Ni2CrTe3 [P21/m], (10-1) surface by ML-RPBE => RPBE adsorption energy of N 1.77 eV
Hf4As5 [I4/m], (001) surface by ML-RPBE => RPBE adsorption energy of OH -0.55 eV
zinc metasilicate [R-3], (0001)-oriented surface by an ML model of the study of adsorption in HSE06+D4 (starting from r2SCAN's structures) => E_ads of OH (HSE06+D4) 2.33 eV
Ba2CoAuN [P4/mmm], (001) surface by an ML model of the study of adsorption in HSE06+D4 (starting from r2SCAN+rVV10's structures) => HSE06-D4 Ead of S -2.45 eV
SrSc8Ag4 [I4/mmm], (110)-oriented surface by ML-r2SCAN => H adsorption energy (r2SCAN) -1.15 eV
K5N3 [Cmcm], (010)-oriented surface by ML-r2SCAN => S adsorption energy (r2SCAN) -1.93 eV
Li2GeTe3 [P21/c], (001) surface by ML-r2SCAN => F adsorption energy (r2SCAN) -0.08 eV
Ca2LaTaO6 [P21/c], (100) surface by ML-RPBE => RPBE adsorption energy of O 1.89 eV